Machine-learning estimates, not calculations

ML-r2SCAN+rVV10 predicts that Te2O5(001) grown on rhombohedral Al2O3(01-12) has an interfacial work of separation of 1.5 J/m².
ML-r2SCAN+rVV10 predicts that Nb(110) grown on LaCrO3(110) (remark: this method failed a lab check: work of separation) has an interfacial work of separation of 2.7 J/m².
ML-r2SCAN+rVV10 predicts that BaPd(010) grown on ScAs(100) has an interfacial work of separation of 0.8 J/m².
ML-r2SCAN+rVV10 gives V(110) on a ZnF2(100) (rutile structure) substrate (remark: this method has passed no lab check, and failed one on pairs that react) an interfacial work of separation of 2.6 J/m².
ML-r2SCAN+rVV10 gives Ce(001) on a TiSi(210) (FeB structure) substrate (remark: this method has passed no lab check, and failed one on pairs that react) an interfacial work of separation of 2.4 J/m².
ML-r2SCAN+rVV10 gives ZrGe(001) grown on SnSe(100) [Pnma] (remark: this method failed a lab check: work of separation) an interfacial work of separation of 0.8 J/m².
ML-r2SCAN+rVV10 gives Fd-3m LaPt2(100) on Pm-3m AuZn(111) an interfacial work of separation of 2.7 J/m².
ML-r2SCAN+rVV10 predicts that K3As(0001) grown on BaZrO3(100) has an interfacial work of separation of 0.9 J/m².
ML-r2SCAN+rVV10 predicts that ZrRh3(110) grown on NbIr(110) has an interfacial work of separation of 5.3 J/m².
ML-r2SCAN+rVV10 predicts that Cu3VS4(110) grown on NdAlO3(10-14) has an interfacial work of separation of 1 J/m².
ML-r2SCAN+rVV10 gives ScB12(110) grown on TiSi2(021) [Cmcm] an interfacial work of separation of 2.9 J/m².
ML-r2SCAN+rVV10 predicts that CoPt(101) grown on ErAs(100) has an interfacial work of separation of 2.4 J/m².
ML-r2SCAN+rVV10 gives ScNi2(111) grown on Li(100) an interfacial work of separation of 2.1 J/m².
ML-r2SCAN+rVV10 predicts that LaYO3(110) grown on InP(110) has an interfacial work of separation of 0.9 J/m².
ML-r2SCAN+rVV10 predicts that Pb(100) grown on RuSb2(110) (remark: this method failed a lab check: work of separation) has an interfacial work of separation of 1.1 J/m².
ML-r2SCAN+rVV10 gives CoSn(10-10) grown on Co2FeSi(110) an interfacial work of separation of 3.4 J/m².
ML-r2SCAN+rVV10 gives P42/mnm RuO2(100) on Pnma SrRuO3(100) an interfacial work of separation of 2.4 J/m².
ML-r2SCAN+rVV10 gives R3m Sb2TeSe2(0001) on R-3m NaScO2(0001) an interfacial work of separation of 0.4 J/m².
ML-r2SCAN+rVV10 predicts that Al(001) on an YVO4(110) (zircon structure) substrate (remark: this method failed a lab check: a work of adhesion's change between two substrates) has an interfacial work of separation of 0.9 J/m².
ML-r2SCAN+rVV10 predicts that BaZrO3(110) grown on BiOI(001) has an interfacial work of separation of 0.3 J/m².
ML-r2SCAN+rVV10 gives C2/m Ga4GeO8(001) on P3121 Te(10-10) an interfacial work of separation of 0.4 J/m².
ML-r2SCAN+rVV10 predicts that RuAl(110) grown on NbTe4(111) has an interfacial work of separation of 2 J/m².
ML-r2SCAN+rVV10 predicts that Nb(110) grown on LaGaO3(100) (remark: this method failed a lab check: work of separation) has an interfacial work of separation of 2.8 J/m².
ML-r2SCAN+rVV10 predicts that Pm-3m SmRh(110) on P-3m1 Pr2O2Se(0001) (remark: this method failed a lab check: work of separation) has an interfacial work of separation of 1.6 J/m².